Estimates for ideal, clean interfaces

* P-3m1 PtTe2(0001) on P63/mcm Sc5Si3(0001): ML-estimated r²SCAN+rVV10 work of separation 1.8 J/m²